Calculated results with some random noise added

formula & symmetry & case & method & remark & result \\
\hline
beta-Ga2O3 & C2/m & first-neighbour pair formed by S on the O sublattice and N occupying one O site & approximate HSE06 & N_O–S_O(+5) may not be converged; the host may rearrange around N_O–S_O(+5); S_O(+4) may not be converged; the host may rearrange around S_O(+4) & complex binding energy for total charge +5 0.65 eV \\
monoclinic HfO2 & - & W at a site normally held by Hf in the first coordination shell of a single Ba atom replacing Hf & approximate HSE06 & some electrons of Ba_Hf–W_Hf(-3) may be the host's own & energy lowering upon pairing, Ba_Hf(-2) + W_Hf(-1) → Ba_Hf–W_Hf(-3) -0.95 eV \\
α-Al2O3 & R-3c & Hf_Al substitution beside F in place of one O atom & approximate HSE06 & some electrons of F_O–Hf_Al(-4) may be the host's own; some electrons of Hf_Al(-2) may be the host's own & binding energy of the complex formed via F_O(-1) + Hf_Al(-2) + e⁻ → F_O–Hf_Al(-4) 2.42 eV \\
low quartz (SiO2) & - & Al_Si-Sn_Si complex & approximate HSE06 & - & binding energy for Al_Si(+1) + Sn_Si(0) → Al_Si–Sn_Si(+1) 0.34 eV \\
HfSiO4 & I41/amd & N on the O sublattice directly beside a single Y atom replacing Hf & approximate HSE06 & - & -1/-2 level, VBM-referenced 3.43 eV \\
monoclinic ZrO2 & P21/c & vacant O site in the first coordination shell of Ge on the Zr sublattice & approximate HSE06 & - & thermodynamic charge transition level (0/-1) from the valence band 4.47 eV \\
Si & Fd-3m & interstitial Mo atom with charge 0, diamond-cubic & approximate r2SCAN & At the highest saddle the closed shell isn't the lowest electronic state; If the spin changes on the way, to 2 unpaired electrons, the barrier in r2SCAN could be as low as 2.26 eV; If the spin changes on the way, to 2 unpaired electrons, the barrier in HSE06 could be as low as 2.20 eV; If the spin changes on the way, to 4 unpaired electrons, the barrier in r2SCAN in the smaller cell could be as low as 2.32 eV & energy barrier for diffusion (excluding formation) (in all three dimensions) 3.01 eV \\
wurtzite AlN & - & Li_Al-Sc_Al pair & approximate HSE06 & - & charge-conserving binding energy for Li_Al(-2) + Sc_Al(0) → Li_Al–Sc_Al(-2) 0.05 eV \\